| crystal | symmetry | method | minimum plasma frequency [eV] |
|---|---|---|---|
| Au1 Mn2 Pt1 Sr1 | P4/nmm | ML-DFT-r2SCAN | 2.34 |
| Ag18 Al15 Ga3 La3 Pt2 | P2/m | ML-DFT-r2SCAN | 2.94 |
| Bi1 Nb1 Pd2 S5 V2 | Pmmm | ML-DFT-r2SCAN | 1.05 |
| Pt2 Y1 | P6222 | ML-DFT-r2SCAN | 2.71 |